Estimates from a network trained on simulations for materials that may not exist

1. AlAu in contact with a-Al$_2$O$_3$: ML-r2SCAN meta-GGA (remark: a learned potential made the glass) unrelaxed work of adhesion 1.61 J m-2
2. Sc$_5$Al$_8$CoCu$_4$ intermetallic in P4$_2$/mmc, Al_Co + Co_Al antisite pair, charge: 0: ML-r2SCAN meta-GGA energy cost of swapping two nearby atoms 0.91 eV
3. amorphous Ta70Al17As13 oxide: ML-r2SCAN meta-GGA (remark: a learned potential made the glass) form. energy -2.81 eV atom⁻¹
4. calcium zinc oxide (CaZn$_{15}$O$_{16}$) in Cmmm: ML-r2SCAN, quasi-harmonic to first order mean linear thermal expansion coefficient at room temperature from r2SCAN 11.0 ppm/K